formula	space group	case	theory	remark	result
Ra₂LuPaO₆ (radium lutetium protactinium oxide)	Fm3̄m	-	ML-HSE	-	estimated band gap Eg 5.3 eV
Y3Ru	Pnma	-	ML-r²SCAN	-	unscreened plasma frequency 1.7 eV
C₃H₃MnNaO₆	P2₁3	-	ML-r2SCAN+U, with HSE06's ε∞	-	ε(0) 4.8
In₅As₃ (indium arsenide)	Cmc2₁	-	ML-r2SCAN+rVV10	-	estimated band gap Eg 0.0 eV
Cu(111) on top of Si-terminated La₂SiO₅(010) (X1 oxyorthosilicate structure)	-	-	ML-r2SCAN+rVV10	this method failed a lab check	ideal work of separation 0.8 J m⁻²
Mn₃CrO₆ (manganese chromium oxide)	R3̄	at 300 K	ML-r2SCAN+U	-	isotopically pure lattice thermal conductivity 7 W m⁻¹ K⁻¹
Au(111) on top of HfSi(210) (FeB structure)	-	-	ML-r2SCAN+rVV10	this method failed a lab check	ideal work of separation 2.6 J m⁻²
NH₄InCl₄(112)	I4₁/a	-	ML-r2SCAN+rVV10	-	surface energy per unit area 0.2 J m⁻²
Mo₂Se₃S	P3m1	Nb_Mo	ML-r2SCAN+rVV10 with HSE06 band edges	further charges may be stable	E(0/−) - E_VBM 0.1 eV
Hg0.125Zn0.875Te/Hg0.375Cd0.625S0.25Te0.75 on CdTe(001)	-	-	ML-HSE06 + SOC	this method failed a lab check	conduction band offset Ec(Hg₀.₃₇₅Cd₀.₆₂₅S₀.₂₅Te₀.₇₅) − Ec(Hg₀.₁₂₅Zn₀.₈₇₅Te) -0.8 eV
Rh₇Ge₂ (rhodium germanide)	P3̄m1	-	ML-r²SCAN	-	estimated band gap Eg 0.0 eV
CoFeF6	P6/m	at 300 K	ML-r2SCAN+U	-	isotopically pure lattice thermal conductivity 6 W m⁻¹ K⁻¹
amorphous Ga42Hf29Ge21Sn8 oxide	-	-	ML-r²SCAN	a learned potential made the glass	total dielectric constant (electronic + ionic) 13
Sc₂CrN₄ (scandium chromium nitride)	C2/m	-	ML-r²SCAN	-	E_f -1.3 eV/atom
CaAg₉Al₂ intermetallic	I4₁/amd	(310) facet	ML-r²SCAN	-	surface energy per unit area 1.0 J m⁻²
Cs₁₈Ba₂ScTaTe₃S₆(001)	P1̄	-	ML-r²SCAN	-	surface energy per unit area 0.1 J m⁻²